Q: What does ML-r²SCAN with hybrid band edges give for an amorphous DyO1.09N0.27/GaN stack (remark: a learned potential made the glass; this method failed a lab check; 4f levels left out)?
A: The conduction band discontinuity (barrier for electrons) is 0.98 eV.

Task: estimate the ML-r²SCAN+rVV10 result for Zn2Sn2As3P (Fmm2).
Answer: me* 0.060 m_0